Predictions of a model fitted to DFT for possibly hypothetical materials:

We ran ML-r²SCAN on Ca3Mg2Pt2 (C2/m) and found that its unscreened plasma frequency is 3.8 eV.
When Tb on the Hg site in HgCd2SeS2 (#36) is calculated with ML-r2SCAN+rVV10 with HSE06 band edges (remark: further charges may be stable; 4f levels left out), the charge-state transition level (0/+) referenced to the VBM is 1.4 eV.